These calculated values have been blurred a little, so none is exact.

The entry for Ga on Hf's site next to a vacancy of O in HfZrO4 (Pc, an ordered alloy) records the approximate DFT-HSE06 binding energy Eb for neutral defects (positive = bound) as about 3.62 eV.
Based on approximate DFT-HSE06, the binding energy Eb for neutral defects (positive = bound) for a complex of Bi at a substitutional site and P at a substitutional site in germanium is estimated at about 0.4 eV.
Applied to a complex of N at the Te position and a missing Zn atom in zinc telluride (remark: N_Te–v_Zn can rearrange into a lower defect), approximate DFT-HSE06 gives the binding energy Eb for neutral defects (positive = bound) as 0.04 eV.
The approximate DFT-HSE06 functional places the binding energy Eb for neutral defects (positive = bound) for a vacancy of Si next to interstitial H in 4H-SiC (P63mc) (remark: v_Si–H_i can rearrange into a lower defect; v_Si can rearrange into a lower defect) at about 4.8 eV.
